Properties predicted by machine learning for real and hypothetical materials

With ML-DFT-r2SCAN, we obtain for NaAu3Si (Pa-3) a predicted energy gap including spin-orbit interaction of 0.00 eV.
With ML-r2SCAN+U, we obtain for orthorhombic Rb<sub>3</sub>NiNO<sub>3</sub>Cl<sub>4</sub> (Pnma, No. 62) a gap to the next-higher conduction band in the same spin channel of 0.00 eV.